Machine-learning estimates, not calculations

According to ML-r2SCAN+rVV10, B2 TiRe(110) deposited on zinc-blende ZnTe(110) (remark: this method failed a lab check: work of separation) has a work of separation of 2.3 J/m².